amorphous 63.9SiO2–24.5Al2O3–11.6La2O3 (mol%)
functional: ML-DFT (r2SCAN)
remark: a learned potential made the glass
estimated electronic band gap taking tail states into account: 4.31 eV